{"formula": "Al0.8125Ga0.1875Sb/In0.25Al0.75As0.75P0.25 heterojunction on GaSb(110)", "xc": "ML-HSE06 + SOC", "remark": "this method failed a lab check", "CBO (In0.25Al0.75As0.75P0.25 − Al0.8125Ga0.1875Sb) [eV]": -0.67}
{"formula": "K3CsBr4", "sg": "Cmmm", "xc": "ML-r²SCAN+rVV10", "effective mass of electrons [m_0]": 0.38}
{"formula": "Ba2SrTi2O7", "sg": "I4/mmm", "xc": "ML-r2SCAN", "estimated band-gap energy [eV]": 2.32}
{"formula": "GaInAg2S4", "sg": "I-4", "xc": "ML-r²SCAN+rVV10", "shear modulus [GPa]": 15.7}
{"formula": "amorphous Ge36As25Se39", "xc": "ML-r²SCAN+rVV10", "remark": "a learned potential made the glass", "density ρ [g/cm³]": 4.70}
{"formula": "amorphous SiO2–HfO2 dielectric stack incorporating a layer of Ba–Te–O with cation fractions of 50% Ba and 50% Te", "xc": "ML-r2SCAN", "remark": "a learned potential made the glass; this method failed a lab check; the HfO2 is largely crystalline", "V_th shift [V]": -1.040}
{"formula": "RbCdN3O6", "sg": "R3", "xc": "ML-r2SCAN", "effective mass of electrons [m_0]": 9.6}
{"formula": "melt-quenched amorphous Si–Sr–O (32.4 at.% Si, 1.4 at.% Sr and 66.2 at.% O)", "xc": "ML-r²SCAN+rVV10", "remark": "a learned potential made the glass", "modulus of elasticity in tension [GPa]": 68}